Values estimated by a neural network for possibly hypothetical materials:

Task: estimate the ML-r2SCAN and HSE06 result for monoclinic Sr2Hf3S8 (strontium hafnium sulfide) (C2/m).
Answer: elastic stiffness C13 45 GPa

Task: estimate the ML-DFT-r2SCAN result for orthorhombic Y2Cu7Mo3Pb7O26 (Fdd2) (for T = 300 K).
Answer: lattice thermal diffusivity 0.47 mm²/s

Q: What does ML-DFT-r2SCAN give for Ti6Cu4Pt6Rh5W7 (Immm)?
A: The ρλ figure of merit along the worst transport axis is 48.2 ×10⁻¹⁶ Ω m².

Task: estimate the ML-DFT-r2SCAN result for tetragonal Li6MoN4 (lithium molybdenum nitride) (P4_2/nmc) (for T = 300 K).
Answer: median speed of heat-carrying phonons 4.64 km/s

Task: estimate the ML-DFT-r2SCAN result for LuCuO2 (R-3m).
Answer: ρ_calc 7.76 g/cm3

Q: What does ML-r2SCAN+SOC give for Ba2CeCO6 (C2/m)?
A: The spin-splitting parameter α of the valence band is 0.0000 eV Å.

Task: estimate the ML-r2SCAN+rVV10 shifted to the HSE06 gap result for monoclinic Rh2S2BrCl (Cm).
Answer: birefringence (λ = 589 nm) 0.78

Q: What does ML-DFT-r2SCAN give for orthorhombic Ba-Ir-Ga compound BaIrGa2 (Pnma)?
A: The Drude plasma energy (maximum over directions) is 1.88 eV.

Task: estimate the ML-r2SCAN+U result for monoclinic Ca12Fe3InAl4Zr8Si4O48 (C2) (for T = 300 K).
Answer: median τ of heat-carrying phonons 5.3 ps

Q: What does ML-DFT-r2SCAN give for rhombohedral Sn4ThC2S (R3m)?
A: The elastic stiffness C44 is 10.8 GPa.

Task: estimate the ML-DFT-r2SCAN result for Na2Bi2SeTe3 (C2).
Answer: E-modulus 36.6 GPa

Q: What does ML-DFT-PBEsol give for tetragonal Tb5Al5ZnPPt2 (I-42d)?
A: The ρ_calc is 8.38 g/cm3.

Q: What does ML-DFT-r2SCAN give for orthorhombic Mg-Ru-In compound Mg6RuIn5 (Cmmm)?
A: The R at λ = 633 nm is 67.9 %.

Task: estimate the ML-DFT-r2SCAN result for the (111) surface of ScSn2 (Cmcm).
Answer: mean of the two principal surface stresses (tension positive) 1.28 N/m

Task: estimate the ML-r2SCAN with HSE06 band edges result for a P interstitial in tetragonal CaGeP2 (P4/nmm) (at the allowed chemical potentials that minimize its formation energy) (remark: further charges may be stable).
Answer: charge-state +2 formation energy (EF at the VB maximum) 1.48 eV

Q: What does ML-r2SCAN+rVV10 give for orthorhombic PbIn2Se2S2 (Cccm)?
A: The predicted smallest direct gap is 2.07 eV.